amorphous GeAsSe (atomic ratio Ge:As:Se = 8:14:78) | ML-r2SCAN+rVV10 (remark: a learned potential made the glass) | density: 4.3 g cm⁻³
amorphous Si21.8Mg12.6Y3.8O61.8 | ML-r2SCAN+rVV10 (remark: a learned potential made the glass) | density: 2.9 g cm⁻³
amorphous Si26.1La12.3O43.8N17.9 | ML-r2SCAN+rVV10 (remark: a learned potential made the glass) | density: 4.1 g cm⁻³
amorphous Si68Ta23Nb9 oxide | ML-r2SCAN+rVV10 (remark: a learned potential made the glass) | density: 3.6 g cm⁻³